Values estimated by a neural network

compound, symmetry, case, method, remark, result
Ba3SbGaO3, No. 194, T = 300 K, ML-r2SCAN+rVV10, -, phonon thermal conductivity of the isotopically pure crystal 2.31 W m⁻¹ K⁻¹
Ir2Ni2GeN, No. 71, -, ML-r2SCAN, -, predicted band gap 0.00 eV
RuAl(110) on SnO2-ended BaSnO3(001) (cubic perovskite structure), -, -, ML-r2SCAN+rVV10 with HSE06 band edges, -, electron barrier height -0.26 eV
C5H8AgBrN2, No. 12, -, ML-r2SCANh, without LO-TO splitting, ω_max(Γ) 3248 1/cm
Pt(111) [Fm-3m] on top of W5Si3(101) [I4/mcm], -, -, ML-r2SCAN+rVV10, this method failed a lab check, work of separation (WoS) 5.12 J/m2
Gd2InSbO7, No. 74, -, ML-r2SCAN, -, high-frequency dielectric constant 4.15
melt-quenched amorphous Ge4Sb42Se40Te14, -, -, ML-r2SCAN, a learned potential made the glass, static relative permittivity 33.2
P-3m1 ZrS2(0001) on P212121 BaGeO3(001), -, -, ML-r2SCAN+rVV10 with HSE06 band edges, -, valence band discontinuity ΔEv (positive if higher in ZrS2) 0.18 eV
melt-quenched amorphous As3Sb41Se56, -, -, ML-r2SCAN+rVV10, a learned potential made the glass, Young's modulus E 19.4 GPa
"SnO2(110) [P42/mnm] on top of Pd3B(010) [Pnma], coincidence cell 3", -, -, ML-r2SCAN+rVV10, this method failed a lab check, work of separation (WoS) 1.65 J/m2
Mg2P2Se6, No. 14, -, ML-r2SCAN+rVV10, -, "isotropic average of the lattice thermal conductivity tensor at room temperature without isotopic disorder (phonon Boltzmann equation, r2SCAN meta-GGA) 2.48 W m⁻¹ K⁻¹"
Os(0001) on V-ended V3Si(111), -, -, ML-r2SCAN+rVV10, this method failed a lab check, interfacial cleavage energy 5.06 J/m2
YSc2In5S12, No. 11, T = 300 K, ML-r2SCAN+rVV10, -, phonon thermal conductivity of the isotopically pure crystal 1.51 W m⁻¹ K⁻¹
NiAl(110) on ZrSiO4(101), -, -, ML-r2SCAN+rVV10, this method failed a lab check, interfacial cleavage energy 1.28 J/m2
Ta(110) on corundum-type In2O3(0001), -, -, ML-r2SCAN+rVV10 with HSE06 band edges, -, electron barrier height -0.74 eV
B2O3, Pbcn, -, ML-r2SCANh, -, static dielectric constant 6.7